Values estimated by a neural network for real and hypothetical materials.

- FeZn3O4 in P-43m: ML-HSEsol high-frequency dielectric constant ε∞ 4.0
- LiGa3As2Te2 in P-4m2, Vac(Li) migration, ion charge: 1, path: the easiest: ML-HSE06 on a learned potential's paths migration barrier 0.7 eV
- In0.5Al0.3125Ga0.1875As/In0.9375Al0.0625P on GaAs(001): ML-HSE06+SOC (remark: this method failed a lab check) conduction band offset ΔEc (positive if lower in the first layer) 0.0 eV
- aluminum antimonide (001)–LaPb3 interface: ML-DFT (r2SCAN) interfacial energy 0.0 J/m^2
- Sc2IrCuLa4 in Amm2: ML-DFT (r2SCAN) plasma energy 2.2 eV
- (11-23)-oriented Co2NiCu5 surface in R-3m: ML-DFT (r2SCAN) surface formation energy 1.9 J/m^2
- ZnY2O4 in Fd-3m: ML-r²SCAN+rVV10, averaged at 300 K ⟨mh*⟩ 2.2 m0
- 1L-SnS/tungsten(111) interface: ML-r²SCAN+rVV10 unrelaxed work of separation W_sep 4.1 J/m^2
- Ba2Zn in I4/mmm: ML-DFT (r2SCAN) G 10 GPa
- (110)-oriented Cs2HgTe2 surface in I4/mmm: ML-DFT (r2SCAN) VBM depth below vacuum 4.4 eV
- ScW4Mo5 in P4/mmm: ML-DFT (r2SCAN) plasma energy 4.8 eV
- BiCuO2 in P6_3/mmc, temperature: 300 K: ML-DFT (r2SCAN) isotopically pure lattice thermal conductivity 7 W/mK
- Nb6Ba5 in Immm, (103) surface: ML-DFT (r2SCAN) surface formation energy 0.4 J/m^2
- amorphous Zr0.55Hf0.26Ta0.19O2.1: ML-r²SCAN with HSE06's shift (remark: a learned potential made the glass; this method failed a lab check) predicted optical gap E_opt from Tauc extrapolation 4.9 eV
- hexagonal copper(I) iodide (11-20)/copper aluminum disulfide (101) junction, lattice match 3: ML-r²SCAN+rVV10 (remark: this method failed a lab check) work per unit area to separate the interface into two free surfaces 0.4 J/m^2
- NiMgPdAl in F-43m: ML-DFT (r2SCAN) room-temperature resistivity 6 micro-ohm cm